| Formula | Functional | Remark | ε_s |
|---|---|---|---|
| a-(Ga2O3)0.439(SnO2)0.475(WO3)0.086 | ML-r²SCAN | a learned potential made the glass | 12.9 |
| a-Si0.76Y0.18B0.06O0.497N0.922 | ML-r²SCAN | a learned potential made the glass | 9.6 |
| a-(TiO2)0.839(TeO2)0.124(La2O3)0.036 | ML-r²SCAN | a learned potential made the glass | 29.7 |
| a-(La2O3)0.297(Al2O3)0.266(ZrO2)0.438 | ML-r²SCAN | a learned potential made the glass | 19.4 |
| a-(HfO2)0.66(SiO2)0.3(ZrO2)0.04 | ML-r²SCAN | a learned potential made the glass | 13.2 |
| a-(SnO2)0.68(ZnO)0.16(GeO2)0.12(SiO2)0.04 | ML-r²SCAN | a learned potential made the glass | 13.6 |
| a-(SnO2)0.758(Al2O3)0.242 | ML-r²SCAN | a learned potential made the glass | 12.7 |
| amorphous Al72Mg22Ba6 oxynitride with 13% N | ML-r²SCAN | a learned potential made the glass | 9.3 |